Rough figures, taken from calculations and perturbed at random

monoclinic HfO2, Y on the Hf site beside an Y_Hf substitution by approximate HSE06 -> thermodynamic 0/-1 level above the valence band 0.62 eV